Machine-learning estimates for materials that may not exist (not calculations):

ML-r2SCAN+rVV10 gives BaSrSn3Ge3O8 (P-62c) a ΔHf of -1.88 eV/atom. ML-HSE06 with spin–orbit coupling predicts that the junction between Ga0.875Al0.125P and Ga0.5Al0.5P, strained to In0.3125Ga0.6875As (110) (remark: this method failed a lab check) has an Ec(second layer) - Ec(first layer) of 0.05 eV. ML-r2SCAN with HSE06 band edges predicts that PdSn3 on c-BN(110) (remark: this method failed a lab check) has an n-SBH of 2.24 eV. ML-r²SCAN gives ScPd4In3 (I4/mmm) a shear modulus G of 41.1 GPa. ML-r2SCAN+rVV10 predicts that the (010) surface of YIn11As12 (Cmc21) has a valence band maximum below the vacuum level of 5.12 eV. ML-r²SCAN gives a (120)-oriented surface of Sr2NdTaO6 (P21/c) (from the bulk band edges) (remark: 4f levels left out) a valence band maximum below the vacuum level of 5.83 eV. ML-r2SCAN+rVV10 predicts that TiO2 (100) [P42/mnm] with an AlB2-type YSi2 (11-20) overlayer (remark: this method failed a lab check) has an interfacial work of separation of 0.98 J m⁻². ML-HSE06 with spin–orbit coupling gives the junction between GaSb and MgTe0.1875Se0.8125, strained to GaSb (110) (remark: this method failed a lab check) an Ec(second layer) - Ec(first layer) of 0.22 eV. ML-r²SCAN predicts that TaGe2 on Ga2AsSb(110) has an interface energy of 1.07 J m⁻². ML-r2SCAN+rVV10 predicts that single-layer GaTe in contact with HfN (100) has an unrelaxed W_sep of 1.22 J m⁻². ML-HSE06 with spin–orbit coupling predicts that In0.3125Al0.5Ga0.1875As/GaAs0.875P0.125 on GaAs(001) (remark: this method failed a lab check) has an Ev(first layer) - Ev(second layer) of -0.12 eV. ML-HSE predicts that KInO2 (Fd-3m) has an estimated electronic band gap of 3.39 eV. ML-HSE gives Ga12AuC3O24 (Pbca) an estimated electronic band gap of 2.04 eV. ML-r²SCAN gives Pd3Sn on H-terminated diamond(001) an interface energy of 1.38 J m⁻². ML-HSE06 with spin–orbit coupling predicts that the junction between AlSb0.1875As0.8125 and Ga0.0625In0.9375P, strained to InP (001) (remark: this method failed a lab check) has an Ec(second layer) - Ec(first layer) of -0.39 eV. ML-r2SCAN and r2SCAN+rVV10 gives In3SnPSe3S4 (P-1) a static dielectric constant ε0 of 23.4.